Surrogate-model predictions

Formula & Theory & Remark & Work of separation (WoS) [J/m^2] \\
\hline
Pm-3m NiAl(110) on P63/mmc Li3As(10-10) & ML-r2SCAN+rVV10 & this method failed a lab check: work of separation & 0.95 \\
P63/mmc PdTe(10-10) on Pnma TiB(101) & ML-r2SCAN+rVV10 & - & 3.22 \\
Co$_{2}$FeAl (110)/CuAlSe$_{2}$ (101) interface & ML-r2SCAN+rVV10 & this method failed a lab check: work of separation & 1.58 \\
ZnIn$_{2}$Se$_{4}$ (001)/CaZrO$_{3}$ (010) interface & ML-r2SCAN+rVV10 & - & 1.13 \\
R-3c Ni3C(11-23) on I41/amd YSi2(103) & ML-r2SCAN+rVV10 & - & 3.41 \\
SrMg (110)/CuGaS$_{2}$ (101) interface & ML-r2SCAN+rVV10 & this method failed a lab check: work of separation & 1.8 \\
CoGa$_{3}$ (001)/Au (111) interface & ML-r2SCAN+rVV10 & - & 2.59 \\
W$_{2}$C (010)/WC (11-20) interface & ML-r2SCAN+rVV10 & - & 5.8 \\
Sb$_{2}$Se$_{3}$ (101)/Bi$_{2}$O$_{2}$Se (103) interface & ML-r2SCAN+rVV10 & - & 0.47 \\
Ti$_{2}$O$_{3}$ (0001)/BaI$_{2}$ (001) interface & ML-r2SCAN+rVV10 & this method failed a lab check: work of separation & 0.89 \\
bcc W (111)/GaP (100) interface & ML-r2SCAN+rVV10 & this method failed a lab check: work of separation & 3.65 \\
P63/mmc Zr(0001) on R-3m RbLaO2(10-14) & ML-r2SCAN+rVV10 & this method failed a lab check: work of separation & 1.19 \\